Output of a DFT surrogate (not calculations).

| Compound | Symmetry | Functional | Result |
|---|---|---|---|
| Ge2As2S7 | Pna21 | ML-r2SCAN+rVV10 | longitudinal sound speed 2.94 km/s |
| orthorhombic Pd$_2$AgCo$_2$NaO$_8$ | Imma, #74 | ML-r²SCAN | mean phonon frequency 383 cm-1 |
| tetragonal MgAg$_2$Sr$_5$ | I4/mcm, #140 | ML-r²SCAN | plasmonic quality −ε1/ε2 at 633 nm 1.50 |
| monoclinic Zr$_2$SCo$_3$ | C2/m, #12 | ML-r²SCAN | interband ε2 (1 eV) 40.6 |